Surrogate-model predictions

[ML-predicted HSE06] monoclinic HfO2, first-neighbour pair formed by Mo at a site normally held by Hf and the Nb_Hf substitutional defect (remark: shallow levels aren't counted): transition level above valence band (+2/+1) = 3.05 eV